# Neural-network predictions for materials that may not exist

ML-r2SCAN meta-GGA predicts that amorphous silicon titanium lanthanum oxide (Ti/(Si+Ti+La) = 0.12, La/(Si+Ti+La) = 0.07) (remark: a learned potential made the glass) has an E_form of -3.00 eV atom⁻¹.
ML-r2SCAN meta-GGA gives amorphous Ti61La21Ta18 oxide (remark: a learned potential made the glass) an E_form of -2.96 eV atom⁻¹.
ML-r2SCAN+D3 predicts that a-Ge–Se (58 at.% Ge and 42 at.% Se) (remark: a learned potential made the glass) has an E_form of -0.06 eV atom⁻¹.
ML-r2SCAN+D3 gives a-As–Sb–Se–S (9 at.% As, 26 at.% Sb, 46 at.% Se and 19 at.% S) (remark: a learned potential made the glass) an E_form of -0.11 eV atom⁻¹.
ML-r2SCAN meta-GGA gives a-Si-Ti-O-N (cation ratio Si:Ti = 92:8, N/(N+O) = 0.23) (remark: a learned potential made the glass) an E_form of -2.42 eV atom⁻¹.
ML-r2SCAN+D3 gives a-Ge–As–Te (7 at.% Ge, 18 at.% As and 75 at.% Te) (remark: a learned potential made the glass) an E_form of 0.11 eV atom⁻¹.
ML-r2SCAN meta-GGA predicts that amorphous Sc67As33 oxide (remark: a learned potential made the glass) has an E_form of -2.99 eV atom⁻¹.
ML-r2SCAN+D3 predicts that amorphous Ge13Sb10Se77 (remark: a learned potential made the glass) has an E_form of -0.08 eV atom⁻¹.